ML-r2SCAN+rVV10 gives a neutral Se-site vacancy in WSe₂ (Pmn2₁) (in the selenium-rich limit) a defect formation enthalpy ΔH_f of 3.00 eV.

ML-DD-RSH-CAM with spin-orbit coupling gives Ba₂InSbTe₅ (Cm) a predicted band-gap energy of 0.91 eV.

ML-r2SCAN+rVV10 with HSE06 band edges gives Pnna GeAsSe(001) on I-42d CuGaS2(110) an E_v(GeAsSe) - E_v(CuGaS₂) of -0.49 eV.

ML-LDA gives a neutral Ba vacancy in BaPd (Pm-3m) (Ba-rich) a defect formation enthalpy ΔH_f of 2.56 eV.